These calculated values have been blurred a little, so none is exact.

The unrelaxed work of separation that approximate DFT-r2SCAN assigns to Al3Ir on amorphous ZrO2 (remark: a learned potential made the glass) is about 2.3 J/m².
Using approximate r2SCAN+rVV10, we find that the work of separation for Pr(0001) deposited on hexagonal CdSe(11$\bar{2}$0) (remark: this method failed a lab check: work of separation) is 2.18 J/m².
Evaluating the migration barrier (in all three dimensions) for Ru$_{i}$ diffusion in zincblende aluminium arsenide (charge state +2) (remark: At the highest saddle the closed shell isn't the lowest electronic state; If the spin changes on the way, to 2 unpaired electrons, the barrier in r2SCAN in the smaller cell could be as low as 2.23 eV; If the spin changes on the way, to 4 unpaired electrons, the barrier in r2SCAN could be as low as 2.14 eV; If the spin changes on the way, to 4 unpaired electrons, the barrier in HSE06 could be as low as 2.14 eV) with approximate DFT-r2SCAN gives 2.5 eV.
[approximate r2SCAN+rVV10] The unrelaxed work of separation for single-layer ZrS$_3$ in contact with Co(0001) (remark: the sheet didn't stay whole) is about 3.0 J/m².
Using approximate DFT-HSE06, we find that the migration barrier (within the (0 0 1) plane) for C$_{i}$ diffusion in wurtzite zinc monoxide (charge state +4) is 1.38 eV.
The table lists the approximate r2SCAN with hybrid band edges electron barrier for a-Sc$_2$O$_3$/single-layer MoSe$_2$ (remark: a learned potential made the glass; this method failed its lab check) as about 2.3 eV.
Using approximate DFT-HSE06, we find that the transition level above valence band (+2/0) for a Se dopant on an As site neighboring a H interstitial in ZB gallium monoarsenide is 0.20 eV.
For the segregation energy (from the interior of GaAs) of F_i at the In$_{0.5}$Ga$_{0.5}$P/GaAs(001) heterointerface (impurity sheet density 1.56×10¹⁴ cm⁻²), approximate DFT-HSE06 yields about -0.3 eV.
If approximate HSE06 + spin-orbit coupling is used for the junction between AlAs$_{1-x}$Sb$_x$ (x = 0.1875) and In$_x$Ga$_{1-x}$As (x = 0.875), strained to InP (001), the resulting electron barrier from the first layer into the second is about -0.73 eV.
